These calculated values have been blurred a little, so none is exact.

With exchange and correlation described by approximate DFT-r2SCAN, the Em (3D, upper bound) for Sb migration by the interstitial mechanism in La2O3 (P-3m1, hexagonal, charge +5) is 3.68 eV.
The Em (3D, upper bound) obtained with approximate DFT-r2SCAN for O migration by the interstitial mechanism in AlN (P63mc, wurtzite, charge -2) is about 0.89 eV.
This section concerns Ga migration by the interstitial mechanism in SnO2 (P42/mnm, rutile, charge +3), whose Em (3D, upper bound) in approximate DFT-r2SCAN is 2.0 eV.
Approximate DFT-r2SCAN | diffusion of interstitial germanium in SnO (#129, tetragonal, q=+2) | Em (3D, upper bound) | about 1.48 eV
[approximate DFT-r2SCAN] The Em (3D, upper bound) for diffusion of interstitial tin in AlN (#186, wurtzite, q=+4) (remark: r2SCAN's barrier changed by -0.40 eV from the smaller supercell to the larger, so it may not be converged in the cell's size; In r2SCAN a form with the displaced host atom further from the guest, or the host further rearranged, lies up to 0.5 eV below the lowest compact form) is 2.9 eV.
For diffusion of hafnium-site indium via hafnium vacancies in HfO2 (#14, monoclinic, q=-5) (remark: The guest and the vacancy have formal charges of one sign, so they may repel, and be kept together only by the definition), the Em (3D, upper bound) at the approximate DFT-r2SCAN level of theory is 4.16 eV.
The predicted Em in the (2 0 -1) plane (upper bound) for Be migration by the interstitial mechanism in Al2O3 (C2/m, θ-phase, charge +2), using approximate DFT-r2SCAN, is 1.1 eV.
The approximate DFT-r2SCAN prediction for the Em (3D, upper bound) of diffusion of interstitial carbon in La2O3 (#164, hexagonal, q=-2) is about 2.44 eV.
